Estimates only: a machine-learned model predicted what each named method would give, and no value below is a calculation or measurement. Some random noise has been added.

Modelling As on Si's site next to Re on Si's site in zinc-blende SiGe (F-43m, an ordered alloy) with surrogate HSE06 hybrid DFT, one finds that the association energy (neutral pair from neutral constituents, positive = bound) is about 1.5 eV.
The surrogate r2SCAN meta-GGA functional places the work of separation (relaxed, with the impurity staying on whichever surface gives the lower energy) for an overlayer of Ru(0001) on TiO2(110) (rutile structure) with zirconium at 0.33 monolayer coverage at the buried interface (remark: not checked against measurements) at about 2.45 J/m2.
Method: surrogate HSE06 hybrid DFT; property: pair binding energy (neutral defects, positive if bound); structure: the Fe(i)–Nb(i) center in zincblende Si0.5Ge0.5 (F-43m, an ordered alloy); value: about 1.18 eV.
Density functional theory with surrogate HSE06 hybrid DFT puts the binding energy (positive if they attract) (between neutral defects) for the $\mathrm{V_{Ga}}$–$\mathrm{S_{i}}$ pair in monoclinic Ga1 In1 O4 Zn1 (P2/m, ordered mixed crystal) at 6.4 eV.
System: a complex of a substitutional antimony impurity at the aluminum site and a missing aluminum atom in zinc-blende AlAs; functional: surrogate HSE06 hybrid DFT; Eb (positive = bound) for neutral pair from neutral constituents: 3.2 eV.
With exchange and correlation described by surrogate HSE06 hybrid DFT, the binding energy of the complex (energy released on pairing) for neutral pair from neutral constituents for Cd on Si's site next to Cu on Si's site in zinc-blende SiGe (F-43m, an ordered alloy) is about 0.8 eV.
